Formula & Space group & Case & Theory & Remark & Result \\
\hline
C2/c Ta₂O₅(100)/Pnma CaZrO₃(001) stack & - & - & ML-r²SCAN+rVV10 & this method failed a lab check & W_sep 1.98 J m-2 \\
tetragonal Li₁₀Al₅Ga₅Te₁₂Se₈ & I4̄, No. 82 & - & ML-DFT-r2SCAN & - & shear modulus G 16.4 GPa \\
bilayer TaIrS4 & - & - & ML-r²SCAN+rVV10 & this method failed a lab check & work of separation W_sep 0.336 J m-2 \\
(001)-oriented tetragonal Ga₄AsP₃ surface & I4̄2m, No. 121 & - & ML-r²SCAN+rVV10 & - & IP 5.25 eV \\
amorphous hafnium aluminum yttrium oxide (Al/(Hf+Al+Y) = 0.15, Y/(Hf+Al+Y) = 0.12) & - & - & ML-DFT-r2SCAN & a learned potential made the glass & low-frequency dielectric constant 17.8 \\
a-SiO₂/a-HfO₂ (oxide layer: 75% V + 25% Mo) & - & - & ML-DFT-r2SCAN & a learned potential made the glass; this method failed a lab check; the HfO2 is largely crystalline & ΔVth -0.239 V \\
monoclinic Na₂₁Li₃Sc₈Br₆F₄₂ & Cc, No. 9 & - & ML-DFT-r2SCAN & - & optical dielectric constant calculated with r2SCAN 2.20 \\
orthorhombic Ti₃MoNi & Cmcm, No. 63 & - & ML-DFT-r2SCAN & - & predicted bandgap 0.00 eV \\
C16H22O2 & P-1 & - & ML-r²SCAN+rVV10 & - & shear modulus G 6.0 GPa \\
P3̄m1 Ag₂BaS₂(0001) covered by Fm3̄m BaTe(100) & - & - & ML-r²SCAN+rVV10 with HSE06 band edges & - & valence-band edge of BaTe above that of Ag₂BaS₂ 0.39 eV \\
(001)-oriented tetragonal Ti₇In₃N₂ surface & I4/mmm, No. 139 & - & ML-DFT-r2SCAN & - & work function 3.89 eV \\
NH4AsO2 & P21/c & - & ML-r²SCAN+rVV10 & - & electron effective mass m* 1.21 m₀ \\
orthorhombic CrNpO₄ & Pbcn, No. 60 & - & ML-r²SCAN+U & - & shear modulus G 80 GPa \\
P2₁/m Ir₄Si₅(100)/I4/mmm Ba₂SnO₄(001) stack & - & - & ML-r²SCAN+rVV10 & this method failed a lab check & W_sep 1.54 J m-2 \\
(202̄5)-oriented rhombohedral Hf₂Nb₄Pt₇ surface & R3̄m, No. 166 & - & ML-DFT-r2SCAN & - & work function 4.26 eV \\
B in Au at 400 K & - & - & ML-DFT-r2SCAN & - & grain boundary segregation free energy -0.29 eV \\
monoclinic Mn₃O₂(BO₃) & P2₁/c, No. 14 & - & ML-PBEsol+U & - & ε(0) 14.4 \\
orthorhombic BeGa₆Cu₃P₅N₁₆ & Pmn2₁, No. 31 & neutral V_N, in the nitrogen-rich limit & ML-DFT-r2SCAN & - & formation energy 2.65 eV \\
cubic B₃In₅O₁₂ & Ia3̄d, No. 230 & - & ML-r²SCANh & - & ε(0) 11.3 \\
Hf2AuZn & P4/mmm & - & ML-DFT-r2SCAN & - & ΔEf -0.33 eV atom⁻¹ \\
ZrNi3Al2 & P-3m1 & (0001) surface & ML-DFT-r2SCAN & - & E_surf 1.86 J m-2 \\
amorphous AlSiLaON (20.3 at.% Al, 11.7 at.% Si, 7 at.% La, 54.3 at.% O and 6.7 at.% N) & - & - & an ML model of a learned potential & - & dens. 3.56 g/cm3 \\
amorphous Te-Si-Se (37 at.% Si and 10 at.% Se, balance Te) & - & - & ML-r²SCAN+rVV10 & a learned potential made the glass & formation energy -0.03 eV atom⁻¹ \\
K in the Ag matrix (T = 800 K) & - & - & ML-DFT-r2SCAN & - & grain boundary segregation free energy -0.79 eV \\
Sr5LiAlCu3Sn4 & Pmm2 & - & ML-DFT-r2SCAN & - & shear modulus G 24.9 GPa \\
Na3LiZr2S6 & C2/m & Na migration by the interstitial mechanism, charge: 1, path: the easiest & ML-r²SCAN on a learned potential's paths & - & migration energy ΔEm 0.49 eV \\
SrCa2BaSe4 & P2/m & - & ML-r²SCAN+rVV10 & - & shear modulus G 30.5 GPa \\
tetragonal MgCuAg & P4/nmm, No. 129 & - & ML-DFT-r2SCAN & - & bulk modulus K 84 GPa \\
MgS0.8125Te0.1875/In0.125Al0.875As on InP(001) & - & - & ML-HSE06 + spin-orbit coupling & this method failed a lab check & conduction-band edge of In₀.₁₂₅Al₀.₈₇₅As above that of MgS₀.₈₁₂₅Te₀.₁₈₇₅ -0.26 eV \\
cubic MgS & Fm3̄m, No. 225 & F_S & an ML model of the study of a defect (r²SCAN, against HSE06's band edges) & further charges may be stable & ΔHf of the defect at EF = E_VBM + Eg/2 in its most favorable growth limit 0.24 eV \\
rhombohedral Mn₂CrSbO₆ & R32, No. 155 & - & ML-r²SCAN+U & without LO-TO splitting & highest-frequency Γ mode without LO–TO splitting 680 cm^-1 \\
β-AlGaO3/β-Al0.75Ga1.25O3 on β-Al1.5In0.5O3(001) & - & - & an ML model of a dielectric-dependent hybrid + spin-orbit coupling & this method failed a lab check & conduction-band edge of β-Al₀.₇₅Ga₁.₂₅O₃ above that of β-AlGaO₃ -0.27 eV \\